Learned estimates of DFT results for possibly hypothetical materials (not simulated directly)

1. monoclinic K₂PbHgF₈ in P2/m, no. 10: ML-r²SCAN electron effective mass 1.02 m₀
2. CaAgAlF6 in P-31c: ML-r²SCAN electron effective mass 0.62 m₀
3. cubic strontium yttrium ruthenate in Fm3̄m, no. 225: ML-r²SCAN electron effective mass 0.77 m₀
4. Pr2HfS5 in Pnma: ML-r²SCAN electron effective mass 0.72 m₀
5. orthorhombic LaBTeO₅ in Pbca, no. 61: ML-r²SCAN electron effective mass 2.24 m₀
6. orthorhombic AsTeCl in Pnma, no. 62: ML-r2SCAN+rVV10 electron effective mass 0.28 m₀
7. triclinic Tl₅Te₂H₁₅S₃ in P1̄, no. 2: ML-r2SCAN+rVV10 electron effective mass 0.49 m₀
8. tetragonal Cs₂BaUSe₄ in P4̄, no. 81: ML-r2SCAN+rVV10 electron effective mass 6.0 m₀
9. tetragonal indium oxyiodide in P4/nmm, no. 129: ML-HSE electron effective mass 0.254 m₀
10. Cs2CaGeCl6 in Fm-3m: ML-r2SCAN+rVV10 electron effective mass 0.72 m₀
11. orthorhombic La₂InAgTe₇ in Cmc2₁, no. 36: ML-r2SCAN+rVV10 electron effective mass 0.39 m₀
12. tetragonal AcMoO₄ in I4₁/amd, no. 141: ML-r2SCAN+U electron effective mass 2.69 m₀
13. monoclinic C₇H₇N₃S in P2₁/c, no. 14: ML-r2SCAN+rVV10 electron effective mass 4.7 m₀
14. tetragonal ordered Hf₀.₅Ti₀.₅TaO₄ in I4₁md, no. 109: ML-r2SCAN+U electron effective mass 2.19 m₀
15. triclinic CsPrGeS₄ in P1̄, no. 2: ML-r2SCAN+rVV10 electron effective mass 1.25 m₀
16. monoclinic barium gallate in C2, no. 5: ML-r2SCAN, without spin-orbit coupling, over all directions electron effective mass 0.39 m₀
17. monoclinic Sr₅Zr₂P₆ in C2/c, no. 15: ML-r²SCAN electron effective mass 0.94 m₀
18. triclinic ZnAu₂(CN)₈·8H₂O in P1̄, no. 2: ML-r2SCAN+rVV10 electron effective mass 2.75 m₀
19. orthorhombic Ge₁₆H₁₄O₆ in Pba2, no. 32: ML-r2SCAN+rVV10 electron effective mass 0.96 m₀
20. orthorhombic osmium oxide pentafluoride in Pna2₁, no. 33: ML-r2SCAN+rVV10 electron effective mass 27.4 m₀
21. PtHfO4 in Pnma: ML-r2SCAN+U electron effective mass 1.25 m₀
22. monoclinic Al₂₁B₃As₈Se₂₄ in C2, no. 5: ML-r2SCAN+rVV10 electron effective mass 0.46 m₀
23. orthorhombic scandium disilicate in Pnma, no. 62: ML-r2SCAN+rVV10 electron effective mass 3.9 m₀
24. monoclinic N₅F₄O₃ in P2₁/c, no. 14: ML-r2SCAN+rVV10 electron effective mass 15.7 m₀